Estimates for ideal, clean interfaces

Formula  Method  Remark  Work of separation [J/m2]
hexagonal Hf(10-10) deposited on triclinic Te₃SeO₈(001)  ML-estimated r2SCAN+rVV10  this method failed a lab check: work of separation  4.25
tetragonal TiSb₂(110) deposited on rhombohedral AlF₃(0001)  ML-estimated r2SCAN+rVV10  this method failed a lab check: work of separation  0.57
monoclinic ZrTe₃(001) deposited on tetragonal CuInSe₂(110)  ML-estimated r2SCAN+rVV10  this method failed a lab check: work of separation  0.38
hexagonal NbAu₂(10-10) deposited on cubic LaRh₂(100)  ML-estimated r2SCAN+rVV10  -  4.13
Pm-3m Ni3Si(110) on Pm-3m TiRu(110)  ML-estimated r2SCAN+rVV10  -  4.95
full-Heusler Co₂FeAl(111) deposited on monoclinic TaSb₂(001)  ML-estimated r2SCAN+rVV10  -  4.21
Cmc21 WP2(111) on P-3m1 TiTe2(0001)  ML-estimated r2SCAN+rVV10  -  0.61
hexagonal Hf₅Ge₃(0001) deposited on ε-Ni₃N(0001)  ML-estimated r2SCAN+rVV10  -  4.59
cubic CoAl(110) deposited on tetragonal Th₂N₂Te(101)  ML-estimated r2SCAN+rVV10  this method failed a lab check: work of separation  1.26
orthorhombic PtSi(100) deposited on M-LiTa₃O₈(110)  ML-estimated r2SCAN+rVV10  this method failed a lab check: work of separation  0.76
TaN(10-10) (P-6m2) deposited on hexagonal ScB₂(11-20)  ML-estimated r2SCAN+rVV10  -  2.58
tetragonal Pd₄S(110) deposited on hexagonal MoP(10-11)  ML-estimated r2SCAN+rVV10  -  3.45
P-421c Pd4Se(100) on Pm-3m MgPd(111)  ML-estimated r2SCAN+rVV10  -  3.37
hexagonal NbAu₂(10-10) deposited on cubic SrPd₂(110)  ML-estimated r2SCAN+rVV10  -  3.26
R32 Ni3Se2(10-11) on Fm-3m Xe(110)  ML-estimated r2SCAN+rVV10  this method failed a lab check: work of separation  0.17
cubic ZrIr₃(100) deposited on cubic InAs(100)  ML-estimated r2SCAN+rVV10  this method failed a lab check: work of separation  3.28